ML-r²SCAN with HSE06's shift predicts that amorphous Si44Ge43Hf13 oxide (remark: a learned potential made the glass; this method failed a lab check) has a predicted Eg (Tauc) of 5.6 eV. ML-r²SCAN+rVV10 gives a-Sn₀.₄Ge₀.₃₇In₀.₂₃O₁.₈₉ (remark: a learned potential made the glass) a formation energy of -1.7 eV/atom. an ML model of a dielectric-dependent hybrid + SOC predicts that NaNbO3/LaAl0.5Sc0.5O3 on Sr0.5Ca0.5TiO3(001) (remark: this method failed a lab check) has a valence-band offset (first layer minus the second layer) of -0.1 eV. ML-DFT-r2SCAN predicts that the neutral Sc vacancy (V_Sc) in Ge₂N₃Sc₆Si [No. 146] (Sc-rich limit) has an energy of formation of 3.2 eV. ML-DFT-r2SCAN gives a (0001) slab of Al₂Mn₃V [No. 164] a workfunction of 3.9 eV. ML-HSE06 + SOC gives In0.9375Al0.0625As0.6875Sb0.3125/In0.125Al0.875As0.5Sb0.5 on InP(001) (remark: this method failed a lab check) a valence-band offset (first layer minus the second layer) of 0.5 eV. ML-DFT-r2SCAN gives the amorphous ZrO₂–CdHf interface (remark: a learned potential made the glass) a work per unit area to separate the interface without relaxation of 2.2 J/m2. ML-DFT-r2SCAN gives Ag5O4F [P21/m] an E_form of -0.3 eV/atom.